Tl₂CuRhF₆ in Fm3̄m, No. 225 by ML-r2SCAN shifted to the HSE06 gap → estimated onset above band gap 0.192 eV
CuCaRhAs in Cm, No. 8 by ML-r2SCAN meta-GGA → width of hyperbolic range 0.021 eV
Ba₈PtAg₄ in R3̄m, No. 166 by ML-r2SCAN meta-GGA → bulk over shear modulus 2.09
ScMg₂Al in Cmcm, No. 63 by ML-r2SCAN meta-GGA → rms Fermi velocity 4.89 ×10⁵ m/s